Pt3N/a-HfSiO4 interface
functional: ML-r2SCAN meta-GGA
remark: a learned potential made the glass
rigid work of separation: 0.91 J/m2

ZrCo12Ga6 (R-3m), (01-12) surface
functional: ML-r2SCAN meta-GGA
work function φ: 4.48 eV

rhombohedral LiRhO2(10-14)/monoclinic lithium orthotantalate (001)
functional: ML-r2SCAN+rVV10 with HSE06 band edges
barrier height for holes going from the film to the substrate: 1.98 eV

orthorhombic AgInSeS (I212121), selenium monovacancy (V_Se)
functional: ML-HSE06 hybrid DFT
remark: further charges may be stable
acceptor level (0/-) above Ev: 1.32 eV